Surrogate-model predictions

formula; theory; remark; work of separation [J/m²]
Cmc2₁ strontium pyroniobate (010) with a Pnma antimony trisulfide (100) overlayer; ML-estimated r²SCAN+rVV10; -; 0.32
Pm3̄m neodymium hexaboride (111) with a Pm3̄m Cu₃Au(111) overlayer; ML-estimated r²SCAN+rVV10; -; 1.93
Cmce BaB₂Se₆(001) with a P6₃/mmc PtSn(101̄1) overlayer; ML-estimated r²SCAN+rVV10; this method failed a lab check: work of separation; 0.9
Fm3̄m Co₂FeGa(100) with a Fd3̄m NdPt₂(110) overlayer; ML-estimated r²SCAN+rVV10; -; 3.5
Pnma nickel monosilicide (011) with an Im3̄m vanadium(110) overlayer; ML-estimated r²SCAN+rVV10; -; 4.34
R-3c Ti2O3(11-20) on P-6m2 MoP(10-11); ML-estimated r²SCAN+rVV10; -; 2.18
Fm3̄m rubidium fluoride (100) with a Fm3̄m diiridium phosphide (110) overlayer; ML-estimated r²SCAN+rVV10; this method failed a lab check: work of separation; 0.39
P4₂/mnm manganese(II) fluoride (100) with an Im3̄m tungsten(100) overlayer; ML-estimated r²SCAN+rVV10; this method failed a lab check: work of separation; 1.92